Learned estimates of DFT results for materials that may not exist (not calculations)

RuGe [P2<sub>1</sub>3], Mn<sub>Ge</sub> center by ML-DD-RSH-CAM (remark: further charges may be stable) → ε(0/−1) − E<sub>v</sub> 0.21 eV
Ga<sub>4</sub>GeO<sub>8</sub> [C2/m], Mg<sub>Ga</sub> center by ML-DD-RSH-CAM (remark: further charges may be stable) → ε(0/−1) − E<sub>v</sub> 2.28 eV
BaSr<sub>2</sub>GaO<sub>4</sub>F [I4/mcm], V<sub>F</sub> center by ML-HSE06 (remark: further charges may be stable) → ε(0/−1) − E<sub>v</sub> 5.02 eV
ScPSe3S [P-1], As on Se's site by ML-HSE06 (remark: further charges may be stable) → ε(0/−1) − E<sub>v</sub> 1.19 eV